compound; space group; case; theory; remark; result
SrHf0.25Ge0.75O3/La0.5Y0.5Al0.25Lu0.75O3 heterojunction on KTaO3(001); -; -; an ML model of a dielectric-dependent hybrid with spin–orbit coupling; this method failed a lab check; valence-band offset (SrHf0.25Ge0.75O3 minus La0.5Y0.5Al0.25Lu0.75O3) -0.50 eV
CaCd2As2; P-3m1; carbon-for-arsenic substitution (C_{As}), defect formation energy minimized over growth conditions; ML-r2SCAN with HSE06 band edges; further charges may be stable; formation energy with the Fermi level at midgap 2.85 eV
V2Pd9Bi; P4/mmm; (101) surface; ML-r2SCAN meta-GGA; -; surface energy γ 1.56 J m-2
Si4Ag3In; P-1; -; ML-r2SCAN meta-GGA; -; plasma frequency 3.90 eV